A fitted model's guesses for materials that may not exist (not first-principles results).

[ML-DFT-PBEsol] Mg3Al9Pt4 in R3: modulus of rigidity = 56 GPa